Estimates, from a fitted model

# ML-estimated average atomic volume [Å³]; ML-estimated formation enthalpy [eV per atom]; ML-estimated room-temperature thermal conductivity [W/(m K)]; ML-estimated bulk modulus [GPa]; ML-estimated θ_D [K]
IF3: 17.3 -1.33 1.14 13 174
AlInSnO<sub>5</sub>: 12.0 -2.38 6.1 160 491
La<sub>7</sub>Ni<sub>17</sub>As<sub>12</sub>: 16.4 -0.81 10.2 120 310
Sr<sub>2</sub>Fe<sub>2</sub>H<sub>2</sub>Cl<sub>10</sub>O: 22 -1.70 1.12 26 220
MnSnNi [F-43m, #216]: 17.4 -0.21 27.0 90 305
CuAsH5C2O4 [P21/c]: 10.3 -0.68 1.69 21 307
TiAs<sub>7</sub>PS<sub>7</sub>Te: 25 -0.35 0.87 20 208
Nb<sub>3</sub>Ag<sub>3</sub>Ir<sub>2</sub>O<sub>13</sub>: 12.3 -1.71 1.57 140 288
Ba<sub>2</sub>NaPH<sub>5</sub>O<sub>4</sub>: 14.0 -1.67 1.38 31 296
Ba<sub>5</sub>V<sub>2</sub>Ta<sub>0.8</sub>Nb<sub>1.2</sub>O<sub>15</sub>: 15.8 -3.13 1.21 70 334
Ag<sub>5</sub>Ti<sub>6</sub>FeO<sub>16</sub>: 11.6 -2.30 1.99 170 423
TiCu<sub>3</sub>N: 11.5 -0.37 10.3 160 395
Sr<sub>2</sub>CaAlS<sub>4</sub>F: 22 -2.44 1.33 57 339
SrCaAs<sub>2</sub>O<sub>7</sub>: 14.0 -2.39 2.06 77 395
NO<sub>8</sub>Ru<sub>4</sub>: 10.9 -1.01 4.96 200 460
Li<sub>4</sub>GaCoO<sub>5</sub>: 9.2 -2.02 3.52 90 573
Nd<sub>2</sub>P<sub>2</sub>AgO: 19.7 -1.80 1.69 90 300
LaAlNi<sub>2</sub>O<sub>5</sub>: 11.0 -2.54 4.20 150 496
CsFeO<sub>2</sub>: 18.6 -1.79 3.13 59 283
InGaCuO<sub>4</sub>: 11.4 -1.72 6.4 160 446
Ca<sub>4</sub>SeN<sub>4</sub>O: 16.5 -1.43 2.83 67 397
CsSiHO<sub>3</sub>: 15.9 -2.42 1.24 30 272
Ta<sub>2</sub>CoSe<sub>4</sub>: 19.2 -0.81 2.12 80 229
PrAl₂C₂: 13.9 -0.51 30.7 140 579